Estimates for ideal, clean interfaces

| formula | functional | remark | work per unit area to separate the interface into two free surfaces [J m-2] |
|---|---|---|---|
| VN (100) (Fm3̄m) on Ti₆O (0001) (P3̄1c) | ML-estimated r2SCAN+rVV10 | - | 4.18 |
| Pm-3m PrMg(100) on R3m NiS(02-21) | ML-estimated r2SCAN+rVV10 | - | 3.23 |
| Pd₁₃Te₃ (100) (Fd3̄m) on TiTc (100) (Pm3̄m) | ML-estimated r2SCAN+rVV10 | - | 4.88 |
| V (111) (Im3̄m) on RbLuO₂ (101̄4) (R3̄m) | ML-estimated r2SCAN+rVV10 | this method failed a lab check: work of separation | 1.57 |
| TiSi₂ (021) (Cmcm) on Cu₃TaS₄ (110) (P4̄3m) | ML-estimated r2SCAN+rVV10 | this method failed a lab check: work of separation | 1.23 |
| Cmcm YGe3(001) on Fm-3m Cs2GeF6(111) | ML-estimated r2SCAN+rVV10 | this method failed a lab check: work of separation | 0.44 |
| Mo₃Ga (111) (Pm3̄n) on BaSiF₆ (112̄0) (R3̄m) | ML-estimated r2SCAN+rVV10 | this method failed a lab check: work of separation | 0.59 |
| Ir (110) (Fm3̄m) on ZrTe₃ (001) (P2₁/m) | ML-estimated r2SCAN+rVV10 | - | 2.13 |
| ScGe (010) (Cmcm) on Th₃N₄ (0001) (R3̄m) | ML-estimated r2SCAN+rVV10 | this method failed a lab check: work of separation | 1.53 |
| Pm-3n V3Sn(100) on Pm-3m ScAl3(111) | ML-estimated r2SCAN+rVV10 | - | 2.84 |
| Sn (101) (I4₁/amd) on K₂PtCl₆ (111) (Fm3̄m) | ML-estimated r2SCAN+rVV10 | this method failed a lab check: work of separation | 0.41 |
| Cu₃Au (111) (Pm3̄m) on MgPd (111) (Pm3̄m) | ML-estimated r2SCAN+rVV10 | - | 2.68 |